Surrogate-model predictions

[surrogate HSE06] SnO2 (space group P42/mnm), interstitial Hf diffusion, rutile, charge +2: long-range migration barrier = 1.99 eV
[ML-predicted r2SCAN] Al2O3 (space group R-3c), diffusing C interstitials with charge 0, corundum: migration barrier = 2.48 eV